compound  symmetry  case  method  remark  valence band maximum below the vacuum level [eV]
Li2S (111)  Fm-3m  -  ML-r²SCAN  -  4.77
PtO2 (0001)  P-3m1  -  ML-r2SCAN+rVV10  -  7.40
C15H9BrCl2O (10-2)  P21  -  ML-r2SCAN+rVV10  -  5.50
NaC2N3  Cmc21  (110) surface  ML-r²SCAN  -  6.00
Ca3SbP  Pmmn  (111) surface  ML-r2SCAN+rVV10  -  3.10
ordered Cs2.5K2.5AgSbP (001)  P1  -  ML-r²SCAN  -  1.78
Fe3Sn3Bi2Te6Se6 (001)  P-1  -  ML-r2SCAN+rVV10  -  5.07
Ca2NiO4  Pbam  (010) surface  ML-r²SCAN  -  4.14
PrAsO3 (11-1)  P21/m  -  ML-r²SCAN  4f levels left out  5.71
Li2SeO4·H2O (001)  P21  -  ML-r²SCAN  -  7.65
Ca2As3  P2/c  (111) surface  ML-r2SCAN+rVV10  -  3.94
KCo26O27 (110)  F-43m  -  ML-r²SCAN  -  4.31